Estimates for ideal, clean interfaces

Calculations on cubic CoSi(100) deposited on orthorhombic BaCeO3(010) with ML-predicted r2SCAN+rVV10 (remark: this method failed a lab check: work of separation) yield a W_sep of 1.82 J/m^2.